Approximate values from a learned model.

ML-r2SCAN run on Zn₃Rh deposited on a-HfO₂ (remark: a learned potential made the glass; this method failed a lab check) finished: metal gate effective work function = 3.79 eV
ML-r2SCAN run on YTi deposited on a-Al₂O₃, interfacial oxygen 2 nm⁻² (remark: a learned potential made the glass; this method failed a lab check) finished: metal gate effective work function = 3.31 eV
ML-r2SCAN run on crystalline Ti3ZrN4 on amorphous HfSiO4 with 7 O/nm² between them (remark: a learned potential made the glass; this method failed a lab check) finished: metal gate effective work function = 5.40 eV
ML-r2SCAN run on Re on amorphous HfSiO4 (remark: a learned potential made the glass; this method failed a lab check) finished: metal gate effective work function = 4.44 eV
ML-r2SCAN run on technetium deposited on a-HfO₂ (remark: a learned potential made the glass; this method failed a lab check) finished: metal gate effective work function = 4.08 eV
ML-r2SCAN run on Ti₃In deposited on a-ZrO₂ (remark: a learned potential made the glass; this method failed a lab check) finished: metal gate effective work function = 3.77 eV
ML-r2SCAN run on crystalline OsC deposited on a-Al₂O₃, interfacial oxygen 7 nm⁻² (remark: a learned potential made the glass; this method failed a lab check) finished: metal gate effective work function = 5.24 eV
ML-r2SCAN run on crystalline Ta₃HfC₄ deposited on a-Al₂O₃, interfacial oxygen 4.5 nm⁻² (remark: a learned potential made the glass; this method failed a lab check) finished: metal gate effective work function = 4.03 eV